Machine-learning estimates, not calculations

- Cu(111) on Mo-terminated MoB2(0001): ML-predicted r²SCAN+rVV10 (remark: this method has passed no lab check, and failed one on pairs that react) work of separation 3.97 J/m²
- P4/nmm AgLaOS(001) on P43212 Cu2S(101): ML-predicted r²SCAN+rVV10 work of separation 1.34 J/m²
- Ti3O(10-11) covered by Ta2AlC(0001): ML-predicted r²SCAN+rVV10 work of separation 4.5 J/m²
- I4/mmm NbPd3(001) on P63/mmc WSe2(0001): ML-predicted r²SCAN+rVV10 (remark: this method failed a lab check: work of separation) work of separation 1.32 J/m²
- tetragonal YSi2(001) covered by ZrSiS(001): ML-predicted r²SCAN+rVV10 work of separation 0.48 J/m²
- TaMoN(001) covered by Hf2Si(001): ML-predicted r²SCAN+rVV10 work of separation 2.86 J/m²
- OsAl2(001) covered by In(110): ML-predicted r²SCAN+rVV10 (remark: this method failed a lab check: work of separation) work of separation 1.59 J/m²
- LaCd(110) covered by TaN(10-10) (P-6m2): ML-predicted r²SCAN+rVV10 work of separation 2.24 J/m²
- P4/mbm Nb3B2(110) on Fm-3m TiC(100): ML-predicted r²SCAN+rVV10 work of separation 3.73 J/m²
- V3Si(111) covered by Ta2GaC(0001): ML-predicted r²SCAN+rVV10 work of separation 4.6 J/m²
- Im-3m Cs(111) on P-3m1 Sb2Te(0001): ML-predicted r²SCAN+rVV10 work of separation 0.67 J/m²
- Pnma Cr3C2(101) on P-3m1 Ni2In3(10-10): ML-predicted r²SCAN+rVV10 work of separation 3.01 J/m²
- P63/mmc Ti2AlC(0001) on P6/mmm NbB2(10-11): ML-predicted r²SCAN+rVV10 work of separation 4.47 J/m²
- Cr5B3(101) covered by HfIr3(100): ML-predicted r²SCAN+rVV10 work of separation 6.21 J/m²
- AlInN2(100) [wurtzite (11-20)] covered by YPt3(110): ML-predicted r²SCAN+rVV10 (remark: this method failed a lab check: work of separation) work of separation 2.46 J/m²
- LaCuOS(101) covered by AlGaN2(100) [wurtzite (11-20)]: ML-predicted r²SCAN+rVV10 work of separation 1.24 J/m²
- V3Si(100) covered by Ni2In3(01-11): ML-predicted r²SCAN+rVV10 work of separation 2.95 J/m²
- NbRh3(111) covered by Ir(100): ML-predicted r²SCAN+rVV10 work of separation 5.59 J/m²
- BiOI(001) covered by BaZrO3(100): ML-predicted r²SCAN+rVV10 work of separation 0.43 J/m²
- I-42d CdGeAs2(110) on Fm-3m CaO(100): ML-predicted r²SCAN+rVV10 work of separation 0.5 J/m²
- Fm-3m LiF(100) on I4/mcm SrS2(001): ML-predicted r²SCAN+rVV10 work of separation 0.2 J/m²
- Os(10-11) covered by V2B3(010): ML-predicted r²SCAN+rVV10 work of separation 5.8 J/m²
- YbHg(100) covered by Pd3S(110): ML-predicted r²SCAN+rVV10 work of separation 3.42 J/m²
- R32 Ni3S2(21-31) on P4/nmm LaCuOS(101): ML-predicted r²SCAN+rVV10 (remark: this method failed a lab check: work of separation) work of separation 1.11 J/m²